Estimates for ideal, clean interfaces

| compound | functional | remark | work of separation W_sep [J/m²] |
|---|---|---|---|
| Fd-3m YRh2(111) on Pa-3 PdSb2(111) | surrogate r²SCAN+rVV10 | - | 3.43 |
| Sr(101̄1)/Zr₂Ni(101) junction | surrogate r²SCAN+rVV10 | - | 1.57 |
| Cu(100)/Pr₂O₂Te(103) junction | surrogate r²SCAN+rVV10 | this method failed a lab check: work of separation | 1.31 |
| P63/mmc Mg(10-10) on R-3m Ti5Al2C3(0001) | surrogate r²SCAN+rVV10 | - | 2.83 |
| Tl(101̄1)/RbN₃(001) junction | surrogate r²SCAN+rVV10 | this method failed a lab check: work of separation | 0.38 |
| RbLuSe₂(0001)/SrF₂(111) junction | surrogate r²SCAN+rVV10 | - | 0.18 |
| Pnma PtSi(011) on P4/mmm FePt(001) | surrogate r²SCAN+rVV10 | - | 3.59 |
| Cu₃Al(100)/Ti₂C(111) junction | surrogate r²SCAN+rVV10 | - | 4.09 |
| Hf(0001)/W5Si3-type W₅Si₃(101) | surrogate r²SCAN+rVV10 | this method has passed no lab check, and failed one on pairs that react | 4.52 |
| Pd₂Si(0001)/CaF₂(111) junction | surrogate r²SCAN+rVV10 | this method failed a lab check: work of separation | 0.52 |
| YF₃(010)/InGaSb₂(112) [zincblende (110)] junction | surrogate r²SCAN+rVV10 | - | 0.3 |
| YB₂(101̄1)/ThN(100) junction | surrogate r²SCAN+rVV10 | - | 1.72 |
| Ni₃Si(111)/ZrSiS(001) junction | surrogate r²SCAN+rVV10 | - | 1.48 |
| P4/nmm ThOTe(001) on I-42d AgGaS2(101) | surrogate r²SCAN+rVV10 | - | 0.3 |
| Sr(111) on TiSi2(001) (C49 structure) | surrogate r²SCAN+rVV10 | this method has passed no lab check, and failed one on pairs that react | 1.5 |
| La(001) on YVO4(110) (zircon structure) | surrogate r²SCAN+rVV10 | this method failed a lab check: a work of adhesion's change between two substrates | 1.49 |
| CuAl₂(110)/ScPd₃(111) junction | surrogate r²SCAN+rVV10 | - | 3.53 |
| Fe₃Al₂Si₃(001)/LuN(100) junction | surrogate r²SCAN+rVV10 | - | 2.09 |
| Ag₂F(011̄1)/Sn(100) junction | surrogate r²SCAN+rVV10 | - | 1.24 |
| TaNi₃(010)/HgCdO₂(010) junction | surrogate r²SCAN+rVV10 | this method failed a lab check: work of separation | 3.25 |
| Cu(001)/Al-terminated 312 MAX-type Ti₃AlC₂(0001) | surrogate r²SCAN+rVV10 | this method has passed no lab check, and failed one on pairs that react | 3.37 |
| ScSe(100)/ZrN(100) junction | surrogate r²SCAN+rVV10 | - | 0.88 |
| Ag(001) on Mo-ended Mo3Si(110) (A15 structure) | surrogate r²SCAN+rVV10 | this method has passed no lab check, and failed one on pairs that react | 2.63 |
| PbS(110)/AcOCl(001) junction | surrogate r²SCAN+rVV10 | - | 0.28 |
| CaMg₂As₂(101̄1)/KHoS₂(101̄4) junction | surrogate r²SCAN+rVV10 | - | 0.77 |
| K(110)/C-terminated antiperovskite-type Ti₃AlC(001) | surrogate r²SCAN+rVV10 | this method has passed no lab check, and failed one on pairs that react | 0.72 |
| Pm-3m Sr3SnO(100) on Pnma Cs2S(100) | surrogate r²SCAN+rVV10 | this method failed a lab check: work of separation | 0.48 |
| AlInAs₂(001) [zincblende (100)]/Cu₂ZnSnSe₄(001) junction | surrogate r²SCAN+rVV10 | - | 1.79 |
| Au(111)/Co2Si-type Ni₂Si(101) | surrogate r²SCAN+rVV10 | this method has passed no lab check, and failed one on pairs that react | 2.74 |
| P63/mcm Y5Ge3(0001) on Pnnm PtGe2(110) | surrogate r²SCAN+rVV10 | - | 2.7 |
| Pm-3m PdCu3(110) on R-3 ZnTiO3(0001) | surrogate r²SCAN+rVV10 | this method failed a lab check: work of separation | 1.56 |
| Mo(110)/Pt₅Se₄(001) junction | surrogate r²SCAN+rVV10 | - | 2.93 |